# Neural-network predictions

* ScV<sub>4</sub>Rh<sub>5</sub> (No. 123): ML-r2SCAN heat of formation -0.5 eV atom⁻¹
* a-HfSnO<sub>4</sub>/SiGe<sub>3</sub> stack: ML-r2SCAN with hybrid band edges (remark: a learned potential made the glass; this method failed a lab check) conduction band offset (HfSnO<sub>4</sub> relative to SiGe<sub>3</sub>) 0.5 eV